Predictions of a model fitted to DFT (not calculations):

| formula | functional | remark | ideal work of separation (W_sep) [J/m²] |
|---|---|---|---|
| film of Zr2N2S(0001) on Si3Ge(112) [diamond structure (110)] | ML-r²SCAN+rVV10 | this method failed a lab check | 1.48 |